compound & theory & remark & hole barrier height [eV] \\
\hline
Y$_{5}$Ge$_{3}$ deposited on AlAs(110) & ML-r2SCAN with HSE06 band edges & this method failed a lab check & 1.42 \\
Y2C on AlN(0001) & ML-r2SCAN with HSE06 band edges & this method failed a lab check & 3.28 \\
PdTe deposited on ZnO(0001) & ML-r2SCAN with HSE06 band edges & this method failed a lab check & 2.86 \\
FePt deposited on ZnSe(110) & ML-r2SCAN with HSE06 band edges & this method failed a lab check & 1.30 \\
ScSn$_{2}$ deposited on c-BN(110) & ML-r2SCAN with HSE06 band edges & this method failed a lab check & 3.30 \\
PdCu deposited on AlP(001) & ML-r2SCAN with HSE06 band edges & this method failed a lab check & 1.42 \\
ZrGa$_{2}$ deposited on Ge(100) & ML-r2SCAN with HSE06 band edges & this method failed a lab check & 0.23 \\
LuB$_{2}$ deposited on Ge(110) & ML-r2SCAN with HSE06 band edges & this method failed a lab check & 0.12 \\
Nb$_{3}$Sb deposited on GaN(000$\bar{1}$) & ML-r2SCAN with HSE06 band edges & this method failed a lab check & 2.42 \\
Au$_{2}$Bi deposited on SiGe(110) & ML-r2SCAN with HSE06 band edges & this method failed a lab check & 0.19 \\
TiAl deposited on Si(100) & ML-r2SCAN with HSE06 band edges & this method failed a lab check & 0.83 \\
RhSb deposited on GaP(110) & ML-r2SCAN with HSE06 band edges & this method failed a lab check & 0.88 \\
FePt$_{3}$ deposited on Si(110), with Cl segregation & ML-r2SCAN with HSE06 band edges & this method failed a lab check & 0.53 \\
YIr deposited on AlGaAs$_{2}$(001) & ML-r2SCAN with HSE06 band edges & this method failed a lab check & 1.16 \\
WC deposited on H-terminated diamond(100) & ML-r2SCAN with HSE06 band edges & this method failed a lab check & 0.42 \\
TaPd$_{2}$ deposited on CdZnTe$_{2}$(001) & ML-r2SCAN with HSE06 band edges & this method failed a lab check & 0.64 \\
VSn$_{2}$ deposited on β-Ga$_{2}$O$_{3}$(001) & ML-r2SCAN with HSE06 band edges & this method failed a lab check & 3.63 \\
CaAu$_{5}$ deposited on ZnO(000$\bar{1}$) & ML-r2SCAN with HSE06 band edges & this method failed a lab check & 2.42 \\
MoN on diamond(111) & ML-r2SCAN with HSE06 band edges & this method failed a lab check & 1.20 \\
LaB$_{6}$ deposited on diamond(100) & ML-r2SCAN with HSE06 band edges & this method failed a lab check & 1.00 \\
ZrW$_{2}$ deposited on InGaP$_{2}$(001) & ML-r2SCAN with HSE06 band edges & this method failed a lab check & 1.08 \\
La$_{3}$S$_{4}$ deposited on 6H-SiC(0001) & ML-r2SCAN with HSE06 band edges & this method failed a lab check & 2.38 \\
Ti$_{3}$AlC$_{2}$ deposited on GaN(000$\bar{1}$) & ML-r2SCAN with HSE06 band edges & this method failed a lab check & 2.88 \\
PtBi$_{2}$ deposited on ZnO(0001) & ML-r2SCAN with HSE06 band edges & this method failed a lab check & 2.87 \\
ZrH deposited on 4H-SiC(0001) & ML-r2SCAN with HSE06 band edges & this method failed a lab check & 2.16 \\
HfGa2 on CdS(000-1) & ML-r2SCAN with HSE06 band edges & this method failed a lab check & 1.88 \\
ZrRu deposited on Ga$_{2}$AsP(001) & ML-r2SCAN with HSE06 band edges & this method failed a lab check & 0.92 \\
Hf$_{5}$Si$_{3}$ deposited on Si(100), with N segregation & ML-r2SCAN with HSE06 band edges & this method failed a lab check & 0.79 \\
Zr$_{2}$Rh deposited on β-Ga$_{2}$O$_{3}$(010) & ML-r2SCAN with HSE06 band edges & this method failed a lab check & 4.13 \\
LaB$_{6}$ deposited on β-Ga$_{2}$O$_{3}$(001) & ML-r2SCAN with HSE06 band edges & this method failed a lab check & 4.24 \\
Ba deposited on β-Ga$_{2}$O$_{3}$(100) & ML-r2SCAN with HSE06 band edges & this method failed a lab check & 4.24 \\
LaCu$_{2}$ deposited on Ge(110) & ML-r2SCAN with HSE06 band edges & this method failed a lab check & 0.10 \\